Properties predicted by machine learning for materials that may not exist (not first-principles results):

S5HF4N [Pnma] by ML-r2SCAN+rVV10 -> ΔE to next CB 0.00 eV
RhH6N6O5 [P-1] by ML-r2SCAN+rVV10 -> ΔE to next CB 0.70 eV
HfRbPS5 [P-1] by ML-r2SCAN+rVV10 -> ΔE to next CB 0.26 eV
Bi5AgSe8 [F-43m] by ML-r2SCAN -> ΔE to next CB 0.09 eV
MoTeO6 [R-3] by ML-r2SCAN -> ΔE to next CB 0.80 eV
AgSr2GaS4 [P21/m] by ML-r2SCAN+rVV10 -> ΔE to next CB 0.55 eV
C5H5Ag2Cl2BO [P2_1/c] by ML-r2SCAN+rVV10 -> ΔE to next CB 0.05 eV
Sb10H16Br6Fe2P2 [Pm] by ML-r2SCAN+rVV10 -> ΔE to next CB 0.13 eV
HoTaMnVO8 [Cm] by ML-r2SCAN -> ΔE to next CB 0.80 eV
MgZn3TeS3 [P3m1] by ML-r2SCAN+rVV10 -> ΔE to next CB 0.81 eV
SnAgAsS3 [P2_1/c] by ML-r2SCAN -> ΔE to next CB 0.07 eV
strontium metaborate [P-1] by ML-r2SCAN -> ΔE to next CB 0.71 eV
As12H10ClF3O3 [P-1] by ML-r2SCAN+rVV10 -> ΔE to next CB 0.07 eV
BiCa4SbS [I4mm] by ML-r2SCAN+rVV10 -> ΔE to next CB 0.18 eV
CuBa4F10 [I4/mmm] by ML-r2SCAN -> ΔE to next CB 3.86 eV
GeTeSe [I4_1/acd] by ML-r2SCAN+rVV10 -> ΔE to next CB 0.02 eV
LaBiO2(CN2) [P3m1] by ML-r2SCAN -> ΔE to next CB 1.15 eV
Li2FrNbS4 [Pmn21] by ML-r2SCAN -> ΔE to next CB 0.00 eV
Sr2SCl2 [R-3m] by ML-r2SCAN+rVV10 -> ΔE to next CB 1.61 eV
ordered Rb0.2K0.8H [C2/m] by ML-r2SCAN+rVV10 -> ΔE to next CB 0.61 eV
Na2As2S6 [P2_1/m] by ML-r2SCAN -> ΔE to next CB 0.22 eV
La2AgInTe5 [Cmc21] by ML-r2SCAN+rVV10 -> ΔE to next CB 0.13 eV
Bi2AgCuK4 [C2/m] by ML-r2SCAN+rVV10 -> ΔE to next CB 0.39 eV
Ti4H8BrNO2 [P2_12_12_1] by ML-r2SCAN+rVV10 -> ΔE to next CB 0.02 eV
PbScRb [P4/nmm] by ML-r2SCAN -> ΔE to next CB 0.08 eV
Ca2BaAsCl3 [P2_1] by ML-r2SCAN+rVV10 -> ΔE to next CB 0.12 eV
RbLiTeSe4 [Cm] by ML-r2SCAN+rVV10 -> ΔE to next CB 0.65 eV
YLaO2F2 [P4mm] by ML-r2SCAN -> ΔE to next CB 0.17 eV
RbK3N4O12 [R32] by ML-r2SCAN -> ΔE to next CB 0.39 eV
FrBrF6 [R-3] by ML-r2SCAN -> ΔE to next CB 0.02 eV
Lu2CaO5 [C2/c] by ML-r2SCAN -> ΔE to next CB 0.10 eV
AuRb6H3I2 [C2/m] by ML-r2SCAN+rVV10 -> ΔE to next CB 0.57 eV